Properties predicted by machine learning (not calculations):

La$_{3}$Cu$_{2}$Sn$_{4}$ [F-43m] was studied in ML-r²SCAN, where its shear modulus equals 34.0 GPa.
Within ML-r²SCAN, YCu6Ge2Pt4 [P63/mcm] is found to have a shear modulus of 50 GPa.